Estimates, from a fitted model

# ML-estimated point of fusion [K]
ReLiS4 is 926
GdHCl4 is 667
CuSc2 (#139) is 1189
Pd3Zn4 is 1276
HgRbBr3 is 611
selenium hexafluoride is 154
Tl2TiCs4Br14 is 711
SeO4 is 238
Ga2Ge3Ir2O13 is 1382
VH5 is 414
MnClF is 1075
LaK3Cl6 is 939
Cu8HoSi3 is 1385
SnMgLi2S4 is 1214
Ti5Ba is 1387
GeCd3 is 537
CdAg2SnGeS5 is 995
Sn7Al3 is 621
ZnLi2SiS4 is 1265
ReSb is 1825
Cu2Sn(AsSe3)2 is 757
Re2Y (P63/mmc) is 2680
Ba1.812H2.618Br0.4I0.6 is 1111
COSe is 286
Mn2AsF13 is 445
Na2Cs is 380
Ru8Cu9Gd26 is 1080
IO is 456
In4Al17 is 777
Tc4Fe5In3O26 is 1222
Rb2WI6 is 802
iron(III) iodide is 619